Output of a DFT surrogate for materials that may not exist.

Calculations on a (0 0 1)-oriented surface of ZnSc3N (space group #63) with an ML model of the study of adsorption in HSE06 (starting from r2SCAN's structures) yield an adsorption energy of N by HSE06 of -3.00 eV.